# Approximate values from a learned model for real and hypothetical materials

SrMnHf₂N₄ (space group #63) by ML-r²SCAN => plasma frequency 1.55 eV
Ba2Cu2US5 (space group C2/m), interstitial H by an ML model of the study of a defect (r2SCAN+rVV10, against HSE06's band edges) (remark: further charges may be stable) => defect's formation energy in mid-gap, under the growth that favours it 1.43 eV
FePt₂NbO₈ (space group #71), (100) surface plane by ML-r2SCAN+U => surface energy 1.26 J/m²
DyHSe (space group P4/nmm) by ML-r2SCAN+rVV10 => bulk modulus 92 GPa